Estimates for ideal, clean interfaces

Q: What does ML-estimated r²SCAN+rVV10 give for zinc aluminate (110) [Fd-3m] grown on LiAlSi(110) [F-43m]?
A: The work of separation (WoS) is 1.76 J/m².

Task: estimate the ML-estimated r²SCAN+rVV10 result for I4/mmm NbGa3(101) on Pm-3m Ni3Si(110).
Answer: work of separation (WoS) 4.24 J/m²

Task: estimate the ML-estimated r²SCAN+rVV10 result for Fm-3m Cs2ZrCl6(110) on Fd-3m Bi2Sn2O7(110).
Answer: work of separation (WoS) 0.39 J/m²

Q: What does ML-estimated r²SCAN+rVV10 give for P63/mmc AuSn(10-10) on R-3c GaF3(11-20) (remark: this method failed a lab check: work of separation)?
A: The work of separation (WoS) is 0.48 J/m².

Task: estimate the ML-estimated r²SCAN+rVV10 result for Pt2Ge(10-10) [P-62m] grown on ScPdSb(110) [F-43m] (remark: this method failed a lab check: work of separation).
Answer: work of separation (WoS) 2.63 J/m²

Q: What does ML-estimated r²SCAN+rVV10 give for LaPd3(100) [Pm-3m] grown on magnesium diboride (10-11) [P6/mmm]?
A: The work of separation (WoS) is 3.23 J/m².

Task: estimate the ML-estimated r²SCAN+rVV10 result for erbium(10-11) [P63/mmc] grown on chrome carbide (100) [Pnma].
Answer: work of separation (WoS) 3.81 J/m²

Q: What does ML-estimated r²SCAN+rVV10 give for Fm-3m DyH2(110) on P63/mmc Tb(0001)?
A: The work of separation (WoS) is 1.74 J/m².

Task: estimate the ML-estimated r²SCAN+rVV10 result for Pm-3m LuMg(100) on P63/mmc Dy(10-11).
Answer: work of separation (WoS) 2.1 J/m²

Task: estimate the ML-estimated r²SCAN+rVV10 result for CuAu3(111) [Pm-3m] grown on molybdenum mononitride (11-20) [P63mc].
Answer: work of separation (WoS) 2.61 J/m²

Task: estimate the ML-estimated r²SCAN+rVV10 result for Cmcm YSi(001) on P4/mmm MnPt(110).
Answer: work of separation (WoS) 2.84 J/m²

Q: What does ML-estimated r²SCAN+rVV10 give for tantalum diantimonide (001) [C2/m] grown on magnesium fluoride (100) [P42/mnm] (remark: this method failed a lab check: work of separation)?
A: The work of separation (WoS) is 0.61 J/m².